Predictions of a model fitted to DFT for real and hypothetical materials.

a-Hf–Fe (50 at.% Hf and 50 at.% Fe) by ML-DFT (r2SCAN) (remark: a learned potential made the glass) => formation energy 0.04 eV atom⁻¹
a-Fe0.45Ir0.35Ti0.2 by ML-DFT (r2SCAN) (remark: a learned potential made the glass) => formation energy -0.22 eV atom⁻¹
amorphous Hf0.9Si0.1O2 on 4H-SiC by ML-r2SCAN with hybrid band edges (remark: a learned potential made the glass; this method failed a lab check) => CBO (Hf0.9Si0.1O2 relative to 4H-SiC) 1.08 eV
monoclinic LiBaAlAs2 [C2/m], As-on-Li antisite (As_Li) by ML-hybrid DFT (HSE06) (remark: further charges may be stable) => (0/+1) donor level above the valence band 0.66 eV
SiGe (Ge content 50%)/GaAsSb (Sb content 37.5%) heterojunction grown on Si0.5Ge0.5(001) by ML-HSE06 + SOC (remark: this method failed a lab check) => CBO (GaAs0.625Sb0.375 relative to Si0.5Ge0.5) 0.22 eV
1L GaS on a VS2 electrode by ML-r2SCAN+rVV10 => ideal work of separation (unrelaxed) 0.26 J m-2
ZnO/In0.1875Al0.375Ga0.4375N on ZnO(0001) by ML-HSE06 + SOC (remark: this method failed a lab check) => VBO (ZnO relative to In0.1875Al0.375Ga0.4375N) 0.13 eV
rhombohedral Cd(NH3)F2 [R3m] by ML-DFT (r2SCAN) => estimated VBM–CBM gap 3.64 eV
amorphous SiO2/HfO2 gate stack with 75% Nd–25% Bi oxide dipole layer by ML-DFT (r2SCAN) (remark: a learned potential made the glass; this method failed a lab check; the HfO2 is largely crystalline) => change in threshold voltage -0.657 V
Lu5Ag3C [P63/mcm] by ML-DFT (r2SCAN) => average linear thermal expansion coefficient at 300 K 11.6 ppm/K
F-43m CdS(100) on Pm-3m Mg3AsF3(100) by ML-r2SCAN+rVV10 with HSE06 band edges => VBO (CdS relative to Mg3AsF3) -0.45 eV
trigonal Sr2Ge3O8 [P-3] by ML-DFT (r2SCAN) => bulk modulus B0 117 GPa
InAlAs (In content 56.25%)/In0.0625Ga0.9375P0.25Sb0.75 heterojunction grown on InP(110) by ML-HSE06 + SOC (remark: this method failed a lab check) => VBO (In0.5625Al0.4375As relative to In0.0625Ga0.9375P0.25Sb0.75) -0.82 eV
tetragonal Hg2MgSi2O7 [P-42_1m], vacant O site (Va_O) by ML-DD-RSH-CAM (remark: further charges may be stable) => (0/+1) donor level above the valence band 3.26 eV
monoclinic In2PtAg(10-3) slab [P2_1/m] by ML-DFT (r2SCAN) => work function Φ 4.31 eV
YSe (100) (Fm-3m) on a CuInSe2 (110) (I-42d) substrate by ML-r2SCAN+rVV10 (remark: this method failed a lab check) => separation work 1.15 J m-2
a-Co0.64Fe0.04B0.32 by ML-DFT (r2SCAN) (remark: a learned potential made the glass; the modulus is about 15% above a fully relaxed glass's) => modulus of elasticity 209 GPa
tetragonal TlLuMo2O8 [P4/nnc] by ML-DFT (r2SCAN) => hole effective mass mh* 2.71 mₑ
ZrPt3/AlSb (001) contact by ML-DFT (r2SCAN) => interface energy 0.30 J m-2
amorphous SiO2/HfO2 with an oxide layer of 75% Nb and 25% Be by ML-DFT (r2SCAN) (remark: a learned potential made the glass; this method failed a lab check; the HfO2 is largely crystalline) => change in threshold voltage -0.119 V
melt-quenched amorphous Ti0.76P0.24O2.12 by ML-r2SCAN+rVV10 (remark: a learned potential made the glass) => formation energy -3.07 eV atom⁻¹
orthorhombic Zr6LiAs2H10 [Cmme] by ML-DFT (r2SCAN) => plasma frequency 2.71 eV
tetragonal ordered Al2CSe0.5S0.5 [I-4], P substitutional on Se (P_Se) by an ML model of the study of a defect (r2SCAN, against HSE06's band edges) (remark: further charges may be stable) => defect formation energy for a midgap Fermi level, minimized over the allowed atomic chemical potentials 1.39 eV
GaAs0.6875P0.3125/Al0.25Ga0.75As0.875P0.125 on Al0.75Ga0.25As(001) by ML-HSE06 + SOC (remark: this method failed a lab check) => CBO (Al0.25Ga0.75As0.875P0.125 relative to GaAs0.6875P0.3125) 0.07 eV
Pd3Ta on amorphous HfO2 by ML-DFT (r2SCAN) (remark: a learned potential made the glass) => work of separation W_sep without relaxation 1.64 J m-2
CuRe2(NH3)4O8 [P-1] by ML-r2SCAN+U and HSE06 => optical dielectric constant 2.84
melt-quenched amorphous Hf0.44W0.35Ti0.21O2.35 by ML-r2SCAN with HSE06's shift (remark: a learned potential made the glass; this method failed a lab check) => estimated Tauc gap 4.11 eV
tetragonal Ga2SiTe(211) slab [I-42d], from the bulk band edges by ML-r2SCAN+rVV10 => ionization potential 4.85 eV
Ru alloyed with Mo (T = 700 K) by ML-DFT (r2SCAN) => Gibbs free energy of grain boundary segregation -0.15 eV
YRhGeO5 [Pbam] by ML-DFT (r2SCAN) => optical dielectric constant 5.36
hexagonal ordered Cs0.5Li1.5PtSe2 [P6_3cm], neutral vacant Se site (Va_Se), under selenium-rich conditions by ML-r2SCAN+rVV10 => formation energy E_f 2.67 eV
tetragonal Er3Ta4B3Rh3(103) slab [I4/mmm] by ML-DFT (r2SCAN) => E_surf 2.18 J m-2